| Compound | Space group | Case | Theory | Remark | Result |
|---|---|---|---|---|---|
| Au₃GaAl₂Se₆ | P3₁21 | Fe_Au center | ML-HSE | further charges may be stable | (+/0) level relative to the valence band maximum 0.71 eV |
| Ca₂BiVO₆ | Cmc2₁ | Ni_Bi center | ML-HSE | further charges may be stable | (0/-) level relative to the valence band maximum 1.05 eV |
| (103) Cr₄Al surface | I4/mmm | - | ML-r²SCAN | - | work function Φ 4.28 eV |
| amorphous Nb0.5Sc0.5O1.22N0.52 on monolayer MoTe2 | - | - | ML-r2SCAN with hybrid band edges | a learned potential made the glass; this method failed a lab check | electron barrier from MoTe₂ into Nb₀.₅Sc₀.₅O₁.₂₂N₀.₅₂ 0.42 eV |
| Ga4C3 | R-3m | - | ML-HSE | without LO-TO splitting | maximum zone-center phonon frequency (no LO-TO splitting) 785 cm⁻¹ |
| film of Na₂Se(110) on Sr₃GaN₃(0001) | - | - | ML-r2SCAN+rVV10 | this method failed a lab check | interfacial work of separation 0.61 J/m2 |
| Sr₃SnSe₂S₂ | C2/m | - | ML-r2SCAN+rVV10 | - | effective mass of holes 0.85 m_e |
| amorphous Al46Ca35Si19 oxynitride with 51% N | - | - | ML-r2SCAN+rVV10 | a learned potential made the glass | energy of formation ΔE_f -2.23 eV per atom |
| MgBa2O3 | C2/c | - | ML-r²SCAN | - | heat of formation -2.84 eV per atom |
| bilayer RuOBr2 | - | - | ML-r2SCAN+rVV10 | this method failed a lab check | work of adhesion 0.276 J/m2 |
| YZrN2 | R-3m | (01-15) surface | ML-r²SCAN | - | r²SCAN adsorption energy of H -0.58 eV |
| Co-Ca-Cr metallic glass (17 at.% Ca and 7 at.% Cr, balance Co) | - | - | ML-r²SCAN | a learned potential made the glass | energy of formation ΔE_f 0.17 eV per atom |